Values estimated by a neural network

At the ML-r2SCAN level, Sc$_2$YRh$_4$Zn (space group R$\bar{3}$m) shows an elastic anisotropy index Aᵁ of 0.07.